{"formula": "Ni1 O3 Sr1 Zn1", "sg": "P4/mmm", "xc": "ML-r²SCAN+U", "modulus of elasticity in shear [GPa]": 57}
{"formula": "Fe1 H1 O2", "sg": "Pmn2_1", "xc": "ML-r²SCAN+U", "remark": "without LO-TO splitting", "top zone-centre optical mode [cm^-1]": 3078}
{"formula": "Ba2 Sb2 Zn1", "sg": "Ibam", "xc": "ML-r2SCAN", "high-frequency dielectric constant ε∞": 10.2}
{"formula": "Sr0.5Ca0.5TiO3/AgTa0.25Nb0.75O3 on KTa0.5Sb0.5O3(001)", "xc": "an ML model of a dielectric-dependent hybrid with spin–orbit coupling", "remark": "this method failed a lab check", "conduction band offset of AgTa0.25Nb0.75O3 with respect to Sr0.5Ca0.5TiO3 [eV]": -0.64}
{"formula": "α-Al(100)/rhombohedral NaTmS2(10-14)", "xc": "ML-r²SCAN+rVV10 with HSE06 band edges", "remark": "this method failed a lab check; 4f levels left out", "n-type SBH [eV]": 0.84}
{"formula": "P63/mmc InGaO3(0001) on Fm-3m BaS(100)", "xc": "ML-r²SCAN+rVV10", "remark": "this method failed a lab check", "work of interfacial separation [J m⁻²]": 0.76}
{"formula": "Cd1 N6 Rb2 Ta1", "sg": "Fm-3m", "xc": "ML-r2SCAN", "predicted E_gap [eV]": 0.00}
{"formula": "Cs2AgAlSb2", "sg": "Ibam", "xc": "ML-r2SCAN", "clamped-ion permittivity ε∞ computed with the r2SCAN functional": 8.5}
{"formula": "O2 S1 Sm2", "sg": "P-3m1", "xc": "ML-r2SCAN", "electron effective mass [m₀]": 0.67}
{"formula": "melt-quenched amorphous Y19.4Hf12.2Ta4.3O64.2", "xc": "ML-r²SCAN+rVV10", "remark": "a learned potential made the glass", "tensile modulus [GPa]": 124}
{"formula": "Nb5Ge2Bi2", "sg": "Cmce", "case": "(311) surface", "xc": "ML-r2SCAN", "workfunction [eV]": 4.16}
{"formula": "Fe2CoIr5B2", "sg": "P4/mbm", "case": "(110) surface", "xc": "ML-RPBE", "RPBE adsorption energy of H [eV]": -0.56}
{"formula": "BaCuScS3", "sg": "Cmcm", "case": "Cl on S's site, in the growth that favours it most", "xc": "ML-r²SCAN with HSE06 band edges", "remark": "further charges may be stable", "energy of defect formation with the Fermi level at the gap centre [eV]": 0.54}
{"formula": "CdTe(001)/CuSe2 interface", "xc": "ML-r2SCAN", "interfacial energy [J m⁻²]": 0.22}
{"formula": "BiAl(BO3)2", "sg": "R-3c", "xc": "ML-r²SCANh", "remark": "without LO-TO splitting", "top zone-centre optical mode [cm^-1]": 1291}
{"formula": "Pt", "case": "dilute Co dopant", "xc": "ML-r2SCAN", "heat of solution with respect to the pure elemental solute [eV]": -0.65}